Compound & Space group & Functional & Plasma frequency [eV] \\
\hline
Zr2CuZn2 & C2/m & ML-DFT (r2SCAN) & 3.0 \\
La8GaGe5 & I-4 & ML-DFT (r2SCAN) & 1.3 \\